Calculated results with some random noise added

Crystal & Symmetry & Case & Theory & Remark & Result \\
\hline
ordered Hf0.5Zr0.5O2 & Pc & La_Hf-La_Zr pair, atomically ordered alloy & approximate HSE06 hybrid DFT & the host may rearrange around La_Hf–La_Zr(+1) & (+/0) donor level above the valence band 0.26 eV \\
4H-SiC & - & Mg_Si-O_i pair & approximate HSE06 hybrid DFT & - & (-/2-) double acceptor level above the valence band 2.51 eV \\
hexagonal GaN & - & S_N-N_i pair & approximate HSE06 hybrid DFT & the host may rearrange around S_N–N_i(+2) & (2+/+) double donor level above the valence band 0.43 eV \\
alpha-quartz GeO2 & - & N_O-Y_Ge pair & approximate HSE06 hybrid DFT & N_O–Y_Ge can rearrange into a lower defect & (0/-) acceptor level above the valence band 3.75 eV \\
MgO & Fm-3m & F on O's site & approximate HSE06 hybrid DFT & at or just beyond a band edge in HSE06 & (+/-) transition level above the valence band 7.28 eV \\
h-BN & P63/mmc & B on N's site next to Si on B's site & approximate HSE06 hybrid DFT & B_N–Si_B(-3) may not be converged & (-/3-) transition level above the valence band 5.54 eV \\
HfO2 & Pca21 & C_O-N_O pair & approximate HSE06 hybrid DFT & C_O–N_O(+5) may not be converged & (5+/3+) transition level above the valence band 2.26 eV \\
wurtzite AlN & - & Be_Al-Li_Al pair & approximate HSE06 hybrid DFT & - & (0/-) acceptor level above the valence band 1.01 eV \\
C & Fd-3m & B_C-Mg_C pair & approximate HSE06 hybrid DFT & - & (0/-) acceptor level above the valence band 2.43 eV \\
bixbyite Y2O3 & - & Al_Y-Si_Y pair & approximate HSE06 hybrid DFT & some electrons of Al_Y–Si_Y(-2) may be the host's own & (-/2-) double acceptor level above the valence band 4.78 eV \\
alpha-Al2O3 & - & N_O center & approximate HSE06 hybrid DFT & - & (0/-) acceptor level above the valence band 2.94 eV \\
zircon-type ZrSiO4 & - & P_Si center & approximate HSE06 hybrid DFT & - & (+/-) transition level above the valence band 5.63 eV \\